# Approximate values from a learned model for materials that may not exist

We ran ML-r2SCAN+U shifted to the HSE06 gap on RbInUCl$_{6}$ (P$\bar{3}$1c) and found that its estimated absorption onset relative to the band gap is 0.142 eV.
When CsSrCrH$_{6}$ (F$\bar{4}$3m) is calculated with ML-r2SCAN shifted to the HSE06 gap, the estimated absorption onset relative to the band gap is 0.254 eV.
We ran ML-r2SCAN shifted to the HSE06 gap+SOC on Rb$_{3}$TaTe$_{3}$S (R3m) and found that its estimated absorption onset relative to the band gap is 0.037 eV.
We ran ML-r2SCAN+U shifted to the HSE06 gap on Sr$_{3}$C$_{2}$YO$_{9}$ (C2/m) and found that its estimated absorption onset relative to the band gap is 0.146 eV.
We ran ML-r2SCAN+rVV10 shifted to the HSE06 gap on In$_{2}$LuI$_{5}$Cl (I4mm) and found that its estimated absorption onset relative to the band gap is 0.352 eV.
When Pb3O2I2 (Pnma) is calculated with ML-r2SCAN+rVV10 shifted to the HSE06 gap, the estimated absorption onset relative to the band gap is 0.214 eV.
When Mg7Ge2O8(OLi)6 (P63) is calculated with ML-r2SCAN shifted to the HSE06 gap, the estimated absorption onset relative to the band gap is 0.040 eV.
We ran ML-r2SCAN shifted to the HSE06 gap on SrZn$_{2}$PN (Cmcm) and found that its estimated absorption onset relative to the band gap is 0.495 eV.
When C20H20CoN2S8 (P-1) is calculated with ML-r2SCAN+rVV10 shifted to the HSE06 gap, the estimated absorption onset relative to the band gap is 0.032 eV.
When Sr$_{9}$Hf$_{3}$Al$_{10}$As$_{2}$O$_{35}$ (P2$_{1}$/c) is calculated with ML-r2SCAN shifted to the HSE06 gap+SOC, the estimated absorption onset relative to the band gap is 0.485 eV.
When RhHfF$_{6}$ (R3m) is calculated with ML-r2SCAN shifted to the HSE06 gap, the estimated absorption onset relative to the band gap is 0.079 eV.
When RbPa(BO3)2 (C2/c) is calculated with ML-r2SCAN shifted to the HSE06 gap, the estimated absorption onset relative to the band gap is 0.293 eV.
We ran ML-r2SCAN+rVV10 shifted to the HSE06 gap on Sr$_{2}$Ca$_{4}$Sc$_{3}$Pa$_{3}$As$_{12}$ (P4/nmm) and found that its estimated absorption onset relative to the band gap is 0.285 eV.
We ran ML-r2SCAN+U shifted to the HSE06 gap on CoCa5O12 (P1) and found that its estimated absorption onset relative to the band gap is 0.065 eV.
We ran ML-r2SCAN shifted to the HSE06 gap on K$_{2}$Ca$_{3}$Mg$_{2}$Rh$_{2}$F$_{18}$ (Imma) and found that its estimated absorption onset relative to the band gap is 0.268 eV.
We ran ML-r2SCAN+rVV10 shifted to the HSE06 gap on Zn2SnAs2P2Se (I212121) and found that its estimated absorption onset relative to the band gap is 0.228 eV.
When C$_{4}$H$_{9}$NaNO$_{3}$ (P2$_{1}$/c) is calculated with ML-r2SCAN+rVV10 shifted to the HSE06 gap, the estimated absorption onset relative to the band gap is 0.071 eV.
We ran ML-r2SCAN shifted to the HSE06 gap on CsFeMoO$_{5}$ (P3$_{1}$21) and found that its estimated absorption onset relative to the band gap is 0.079 eV.
When Al$_{5}$As$_{3}$S$_{3}$ (I2$_{1}$2$_{1}$2$_{1}$) is calculated with ML-r2SCAN+rVV10 shifted to the HSE06 gap, the estimated absorption onset relative to the band gap is 0.925 eV.
We ran ML-r2SCAN+rVV10 shifted to the HSE06 gap on Cs$_{6}$Rb$_{4}$Fe$_{5}$Mo$_{5}$Se$_{20}$ (P1) and found that its estimated absorption onset relative to the band gap is 0.057 eV.
We ran ML-r2SCAN shifted to the HSE06 gap on KY$_{4}$AlCu$_{2}$Se$_{5}$S$_{4}$ (P$\bar{1}$) and found that its estimated absorption onset relative to the band gap is 0.474 eV.
We ran ML-r2SCAN shifted to the HSE06 gap on Rb$_{2}$Ag$_{4}$Se$_{3}$ (C2/m) and found that its estimated absorption onset relative to the band gap is 0.085 eV.
We ran ML-r2SCAN shifted to the HSE06 gap on Rb2TlSbF6 (R3) and found that its estimated absorption onset relative to the band gap is 0.087 eV.
We ran ML-r2SCAN shifted to the HSE06 gap on Ag$_{3}$Mg$_{2}$P$_{5}$O$_{16}$ (P2/c) and found that its estimated absorption onset relative to the band gap is 1.041 eV.